I4/mmm Sr2TiO4(001) on Ia-3 Y2O3(110); ML-r2SCAN+rVV10 (remark: this method failed a lab check); work of separation W_sep 1.51 J/m²
monoclinic vanadium pentoxide (001) covered by β-BeO2H2 (011), coincidence cell 2; ML-r2SCAN+rVV10 (remark: this method failed a lab check); work of separation W_sep 0.32 J/m²
Pnnm NiSb2(101) on Fm-3m Pt(111), fit 3; ML-r2SCAN+rVV10 (remark: this method failed a lab check); work of separation W_sep 2.66 J/m²
tetragonal Sr4P2O (001) covered by hexagonal gallium(II) sulfide (0001); ML-r2SCAN+rVV10 (remark: this method failed a lab check); work of separation W_sep 0.38 J/m²